Approximate values from a learned model for real and hypothetical materials:

| Compound | Symmetry | Method | Remark | Result |
|---|---|---|---|---|
| β-Sc2O3/β-AlIn0.25Ga0.75O3 on β-Ga2O3(010) | - | an ML model of a dielectric-dependent hybrid + spin-orbit coupling | this method failed a lab check | barrier height for electrons going from β-Sc2O3 to β-AlIn0.25Ga0.75O3 -0.75 eV |
| P-3m1 Nd2O3(0001) on P42/nmc HfO2(001) | - | ML-r2SCAN+rVV10 with HSE06 band edges | 4f levels left out | barrier height for holes going from Nd2O3 to HfO2 1.07 eV |
| Sr2Pd6P3 | No. 189 | ML-r²SCAN | - | estimated bandgap 0.00 eV |
| non-crystalline BLaHfTiOx (B:La:Hf:Ti = 44:31:15:10) | - | ML-r2SCAN with HSE06's shift | a learned potential made the glass; this method failed a lab check | estimated E_Tauc 4.60 eV |